Ga2O2(IrO3) [P21/c], (10-1) surface, from the bulk band edges; ML-HSE; ionization potential (IP): 6.72 eV
orthorhombic K$_{3}$Au$_{2}$In$_{5}$ [Ibam, no. 72], (011) surface; ML-r²SCAN; E$_{surf}$: 0.37 J m⁻²
orthorhombic Sc$_{4}$GeAs$_{2}$P [Pmmn, no. 59]; ML-r2SCAN+rVV10; average linear thermal expansivity at T = 300 K: 10.0 ppm/K
amorphous Si$_{0.71}$P$_{0.17}$Ta$_{0.12}$O$_{x}$; ML-r2SCAN+rVV10 (remark: a learned potential made the glass); elastic modulus: 64 GPa
orthorhombic Hf$_{2}$As$_{4}$Pd$_{10}$Au$_{3}$ [Cmcm, no. 63], neutral As monovacancy ($\mathrm{V_{As}}$), As-rich regime; ML-r²SCAN; formation energy: 1.70 eV
monoclinic HgCrO$_{4}$ [C2/c, no. 15], (20-1) surface, from the bulk band edges; ML-r²SCAN; ionization potential (IP): 7.75 eV
monoclinic KPO$_{3}$ [P2$_{1}$/c, no. 14], F dopant on an O site ($\mathrm{F_{O}}$), at the allowed chemical potentials that minimize its formation energy; ML-r2SCAN with HSE06 band edges (remark: further charges may be stable); defect formation enthalpy with the Fermi energy at midgap: 0.85 eV
Bi7V24AsO72 [C2]; ML-r2SCANh; estimated band-gap energy: 3.28 eV